Within ML-r2SCAN with HSE06 band edges, Be at the Al position in ordered Ga1.5Al0.5O3 in R-3 (at the chemical potential limit most favorable to the defect) (remark: further charges may be stable) is found to have a formation energy with Fermi level in mid gap of 1.46 eV. Within ML-r2SCAN with HSE06 band edges, Al at the Si position in wurtzite-kesterite Ag2ZnSiS4 (at the chemical potential limit most favorable to the defect) (remark: further charges may be stable) is found to have a formation energy with Fermi level in mid gap of -0.01 eV. A H interstitial in Al2CTe in I-42d was studied in an ML model of the study of a defect (r2SCAN, against HSE06's band edges) (remark: further charges may be stable), where its defect's formation energy in mid-gap, under the growth that favours it equals 0.81 eV. A single strontium impurity atom in body-centered cubic Nb was studied in ML-r2SCAN meta-GGA, where its heat of solution from its element equals 3.37 eV. Y3Ir2Ag in P4/mmm was studied in ML-r2SCAN meta-GGA, where its bulk modulus equals 106 GPa. A (110)-oriented surface of Hf2MoPd in Fm-3m was studied in ML-DFT (PBEsol), where its work function equals 4.36 eV. the Re(0001)/SrF2(111) interface was studied in ML-r2SCAN+rVV10 with HSE06 band edges, where its electron barrier equals 3.38 eV. A Sb vacancy in AgGeSbBe3 in Cm (at the chemical potential limit most favorable to the defect) was studied in ML-r2SCAN with HSE06 band edges (remark: further charges may be stable), where its formation energy with Fermi level in mid gap equals 2.50 eV.